Estimates, from a fitted model

Each compound, then its ML-estimated bulk modulus [gigapascals]
Sr(HO)2: 31.8
Al1 Si1 Te3: 32.1
Sn(Cr3S4)2: 72
indium sulfide In7S10: 61
Ca2 Pb1 Se8 Tl4 Zr1: 35.9
Ca2GeRuO6: 173
Au4 Ge12 Sr1: 86
CsFe1.85Cd0.15Br5: 15.4
potassium yttrium telluride KYTe2: 29.7
molybdenum sodium telluride Mo6NaTe2: 120
AlCoO3: 237
lithium sodium selenide LiNaSe: 31.5
Re1 Se1 Te1: 76
InNbN4: 212
Nb7Ni6: 208
Ir-Re compound Ir0.1Re0.9: 376
lithium scandium tetrafluoride (LiScF4): 75
H2 Na1 O9 V3: 36.5
copper lead oxide CuPbO2: 64
cesium lithium iron fluoride Cs2LiFeF6: 34.2
Mo0.02Pb5S0.98O8: 34.0
V-Co compound VCo: 199
mercury tin sulfide HgSnS2: 26.9
cubic palladium molybdenum bromide Pd2Mo3Br (No. 213): 174
scandium hafnium fluoride Sc0.6Hf0.4F3.4: 69
dysprosium thulium phosphide Dy0.1Tm0.9P: 97
Si2AgInO6 (C2/c): 121
rhodium boride RhB4: 243
thallium strontium fluoride TlSrF3: 39.8
Hf2 O12 Sn1 Te3: 53
BaNi2N0.45Al8.55: 85
MgCoSi2O6: 131